Values estimated by a neural network for materials that may not exist:

ML-HSE06 run on Zn2F7 (P-1, #2) finished: estimated least direct gap = 2.4 eV
ML-r2SCAN run on Sc2Mo2P3 (C2/m) finished: elastic constant (C11) = 218 GPa
ML-r2SCAN run on ZnOs4Zr3 (P-62m, #189) finished: vibrational free energy (200 K) = 4 meV/atom
ML-r²SCAN+rVV10 run on Pb2SrP (R-3m, #166) finished: unscreened plasma energy of free electrons = 4.2 eV
ML-r²SCAN+rVV10 and r²SCAN run on AgCd2GaTe4 (I-42m) finished: electron polaron binding = 4 meV
ML-HSE06 run on CuCaSb4AsP (P1, #1) finished: estimated band gap with spin-orbit coupling = 0.1 eV
ML-r²SCAN+rVV10 run on CaSe (100) [Fm-3m] on MgCN2 (01-12) [R-3m] finished: interface dipole = 0.3 eV
ML-r2SCAN run on Ni3Fe3YbGe6 (P6/mmm, #191) finished: log moment slope with log volume = 1.4
ML-r²SCAN+D4 run on Ta2P (P4/nmm, #129) finished: density = 14 g/cm³
ML-HSE06 run on SiC (P63mc), Mo on Si's site (remark: further charges may be stable) finished: transition level below conduction band (+1/0) = 1.8 eV
ML-HSE06 run on CuSr3O2F2 (C2/m, #12) finished: estimated least direct gap = 2.9 eV
ML-r2SCAN run on SnGe7Te8 (R3m), neutral Te vacancy finished: change of the net moment by a vacancy = 0.00 μB
ML-r²SCAN with spin–orbit coupling run on LaAc2Se9 (P-1, #2) finished: conduction spin splitting = 0 meV
ML-r2SCAN run on Th2KS4 (P2_1/m, #11) finished: states at the Fermi level = 0.22 per eV per atom
ML-r²SCAN+U and HSE06 run on W3Zn2O8 (P1, #1) finished: largest thickness coupling k2 = 1.2 %
ML-r2SCAN run on ZnCuGaBa (R3m, #160) finished: mean sound speed = 2.2 km/s